Surrogate-model predictions

Si2N2O(100)/MgTiO3(01-12) interface by surrogate r2SCAN+rVV10 → work of separation 3.2 J/m²
ZrS(001)/cubic CdSe(110) interface by surrogate r2SCAN+rVV10 (remark: this method failed a lab check: work of separation) → work of separation 0.5 J/m²